Output of a DFT surrogate:

With ML-r2SCAN+rVV10, we obtain for a film of Pb(111) on LiYF<sub>4</sub>(112) (remark: this method failed a lab check) a θ<sub>c</sub> of 115 °.
Calculations on Li2MnO3 (space group C2/m) with ML-r2SCAN+U yield a vibrational free energy F<sub>vib</sub> at T = 100 K of 77.2 meV atom⁻¹.
Calculations on Se<sub>15</sub>H<sub>16</sub>F<sub>3</sub>NO<sub>4</sub> (space group No. 2) with ML-r2SCAN+rVV10 yield a gap to the next-higher conduction band of 0.11 eV.
Calculations on a film of Ag(001) on TaB(111) with ML-r2SCAN+rVV10 (remark: this method failed a lab check) yield a θ<sub>c</sub> of 17 °.